# Values estimated by a neural network for known or invented materials

ML-r2SCAN+rVV10 run on Ge3As2S9 (P4_1) finished: hole effective mass mp* = 2.95 m₀
ML-r2SCAN+rVV10 with HSE06 band edges run on P63mc CdSe(11-20) on P21/c Bi2O3(010) finished: valence band lineup (film measured from the substrate) = 0.48 eV
ML-r²SCAN run on CuAlTeSe (I2_12_12_1) finished: hole effective mass mp* = 0.69 m₀
ML-r2SCAN+rVV10 run on V3B4(001) [Immm]/LaS(100) [Fm-3m] stack (remark: this method failed a lab check) finished: W_sep = 2.02 J/m^2
ML-r2SCAN+U run on NaBe2CoO4 (P6_3/mmc) finished: formation energy = -2.24 eV atom⁻¹
ML-r²SCAN run on Y4Hf3O12 (P-1) finished: static k value = 16.7
ML-r²SCAN run on ZrAu3Zn9 (C2/m) finished: formation energy = -0.23 eV atom⁻¹
ML-r²SCAN run on BaSrAg (I4mm) finished: estimated band gap = 0.00 eV
ML-r²SCAN run on Sr3Al2O6 (R-3) finished: estimated band gap = 3.97 eV
ML-r²SCAN run on Sc4CON2 (I-42m) (remark: without LO-TO splitting) finished: maximum zone-center phonon frequency (no LO-TO splitting) = 639 cm^-1
ML-r2SCAN+rVV10 run on amorphous magnesium hafnium oxide (Mg0.55Hf0.45O1.45) (remark: a learned potential made the glass) finished: elastic modulus (E) = 140 GPa
ML-r2SCAN+rVV10 run on ordered Sc2Se2.5S0.5 (C2/m) finished: formation energy = -1.92 eV atom⁻¹
ML-HSE06 run on LiZr4O4N2 (I4/mmm) finished: estimated band gap = 0.00 eV
ML-r2SCAN+rVV10 run on a-S-Te-Ta (33 at.% Te and 22 at.% Ta, balance S) (remark: a learned potential made the glass) finished: formation energy per atom = -0.50 eV atom⁻¹
ML-r²SCAN run on Ca2LaIn (P4mm) finished: formation energy = -0.29 eV atom⁻¹
ML-r2SCAN+rVV10 run on amorphous Sn59Sr22Zn15Al4 oxide (remark: a learned potential made the glass) finished: mass density = 5.84 g/cm3
ML-r²SCAN run on (10-13)-oriented SrGe3 surface (P6_3/mmc) finished: surface energy per unit area = 0.45 J/m^2
ML-r2SCAN+rVV10 with HSE06 band edges run on Ar(111) [Fm-3m] on a WS2(0001) [P6_3/mmc] substrate finished: valence band lineup (film measured from the substrate) = -5.62 eV
ML-r²SCAN run on (001)-oriented ordered Sc2Cd0.5Hg0.5O4 surface (C2/m) finished: ionization energy = 6.04 eV
ML-r2SCAN+rVV10 run on arsenene monolayer contacted by NbN(100) finished: unrelaxed work of adhesion = 1.36 J/m^2
ML-r²SCAN run on SrZnWF7 (P2_1/c) finished: shear elastic modulus = 20.9 GPa
ML-r²SCAN run on (11-20)-oriented SrRuTaO6 surface (P312) finished: ionization energy = 6.02 eV
ML-HSE06 run on K2ZnH4 (Pnma) finished: estimated band gap = 5.35 eV
ML-r2SCAN with HSE06's shift run on a-Mg14.5Al14.5Si10.8La7O22.9N30.3 (remark: a learned potential made the glass; this method failed a lab check) finished: estimated optical gap E_opt from Tauc extrapolation = 4.09 eV